Estimated by a model fitted to DFT

| Compound | Space group | Case | Method | Result |
|---|---|---|---|---|
| o-HfO2 | Pca21 | nearest-neighbor pair of Y at a Hf site and substitutional Be on the Hf sublattice | surrogate HSE06 | reaction energy gain for Be_Hf(0) + Y_Hf(-1) → Be_Hf–Y_Hf(-1) 0.99 eV |
| 4H-SiC | P63mc | Mg on Si's site next to S on Si's site | ML-estimated HSE06 | defect-pair binding energy for Mg_Si(-2) + S_Si(+1) → Mg_Si–S_Si(-1) 1.32 eV |